At the ML-r2SCAN+rVV10 and r2SCAN level, Bi3Ca8N3Po3Sr4 (No. 63) shows a wavenumber ν̃ of the most intense IR line of 339 cm⁻¹.